According to ML-r2SCAN with HSE06's shift, amorphous Ti45Ta35Si20 oxide (remark: a learned potential made the glass; this method failed a lab check) has a predicted Tauc gap of 4.3 eV.
At the ML-r2SCAN level, Cs4Nb4S9O3 in Cc shows a static dielectric constant of 10.
At the ML-r2SCAN level, a-Zr38Co28B25Fe9 (remark: a learned potential made the glass) shows an energy of formation of -0.2 eV atom⁻¹.
At the ML-r2SCAN level, ThB2 (thorium diboride) in P6/mmm shows a resistivity ρ at 300 K of 15 uOhm cm.
According to ML-r2SCAN, O3Si in I4/mmm (remark: without LO-TO splitting) has a top zone-centre optical mode of 1269 cm-1.
At the ML-r2SCAN level, Rh-doped Cu at 850 K shows a grain-boundary segregation free energy ΔG_seg of -0.1 eV.
At the ML-r2SCAN with hybrid band edges level, the amorphous Ti0.9Ta0.1O2.05/GaAs heterojunction (remark: a learned potential made the glass; this method failed a lab check) shows a conduction-band offset ΔEc (Ti0.9Ta0.1O2.05 relative to GaAs) of 0.6 eV.
According to ML-r2SCAN+rVV10 with HSE06 band edges, monolayer MoSSe (S side down) on VN(100) (remark: this method failed a lab check) has an electron injection barrier of 0.2 eV.
According to ML-r2SCAN+rVV10, CaFe2O4-type SrY2O4(001) deposited on rhombohedral B6As(10-11) (remark: this method failed a lab check) has a work of separation of 1.8 J/m^2.
At the ML-r2SCAN level, a dilute Al solute in Pd in Fm-3m shows a heat of solution ΔH_sol from the pure element of -2.7 eV.
According to ML-r2SCAN, a (100) slab of Ba2Zn3Sn in Fmmm has a surface formation energy of 0.6 J/m^2.
At the ML-r2SCAN level, a (110) slab of YCr2B6 in Immm shows a work function φ of 3.9 eV.